Task: estimate the ML-r²SCAN+U result for Cu2Si2O5 (space group I422) (remark: without LO-TO splitting).
Answer: top zone-centre optical mode 1132 cm⁻¹

Task: estimate the ML-r2SCAN result for orthorhombic InIr<sub>2</sub>O<sub>4</sub>(021) (space group Pmmn).
Answer: surface energy 1.2 J m-2

Q: What does ML-r2SCAN give for TiNbHgC (space group R-3m)?
A: The shear modulus G is 78 GPa.

Task: estimate the ML-r²SCAN+rVV10 with HSE06 band edges result for Ti (0001)/BaWO<sub>4</sub> (101).
Answer: Schottky barrier height for electrons 1.1 eV

Q: What does ML-r²SCAN and r²SCAN+rVV10 give for monoclinic KH<sub>7</sub>Ge<sub>3</sub>O<sub>3</sub> (space group C2/m)?
A: The static ε<sub>r</sub> is 5.2.

Q: What does ML-r²SCAN+rVV10 give for non-crystalline In<sub>2</sub>O<sub>3</sub>–P<sub>2</sub>O<sub>5</sub>–Ga<sub>2</sub>O<sub>3</sub> (48 mol% In<sub>2</sub>O<sub>3</sub>, 42 mol% P<sub>2</sub>O<sub>5</sub>, 10 mol% Ga<sub>2</sub>O<sub>3</sub>) (remark: a learned potential made the glass)?
A: The Young modulus is 76 GPa.

Task: estimate the ML-r2SCAN result for a dilute Au solute in cubic Sc (scandium) (space group Im-3m).
Answer: solution energy relative to the elemental solute -1.5 eV

Task: estimate the ML-r²SCAN+rVV10 with HSE06 band edges result for R-3m As(0001) on P63/m Si3N4(10-10) (remark: this method failed a lab check).
Answer: Schottky barrier height for electrons 3.7 eV

Q: What does ML-r2SCAN give for triclinic NdAgW<sub>2</sub>O<sub>8</sub> (space group P-1)?
A: The static ε<sub>r</sub> is 15.

Task: estimate the ML-r2SCAN result for a ScAu contact to SiGe (110).
Answer: γ<sub>int</sub> 0.3 J m-2

Q: What does ML-r²SCAN with HSE06 band edges give for an O vacancy in rhombohedral SrSb<sub>2</sub>B<sub>2</sub>O<sub>7</sub> (space group R32) (remark: further charges may be stable)?
A: The trap level E<sub>t</sub> − E<sub>v</sub> (+1/0) is 2.3 eV.

Q: What does ML-r2SCAN give for orthorhombic C<sub>7</sub>H<sub>3</sub>NO<sub>4</sub>Zn (space group Pna2<sub>1</sub>)?
A: The bulk elastic modulus is 22 GPa.

Q: What does ML-r²SCAN+rVV10 give for rhombohedral Cs<sub>3</sub>TaTeSe<sub>3</sub> (space group R3m)?
A: The electron band mass is 1.6 m₀.

Q: What does ML-r²SCAN+rVV10 with HSE06 band edges give for the cubic YSe (100)/perovskite YScO<sub>3</sub> (100) interface (remark: this method failed a lab check)?
A: The Schottky barrier height for electrons is 1.7 eV.

Task: estimate the ML-RPBE result for monoclinic C<sub>18</sub>H<sub>8</sub>N<sub>5</sub>S<sub>2</sub>(102) (space group P2<sub>1</sub>/m).
Answer: OH adsorption energy using the revised PBE functional of Hammer, Hansen and Nørskov 0.4 eV

Task: estimate the ML-MS2 result for monoclinic BaYAlTiO<sub>6</sub> (space group Pc).
Answer: ΔE<sub>f</sub> -3.4 eV atom⁻¹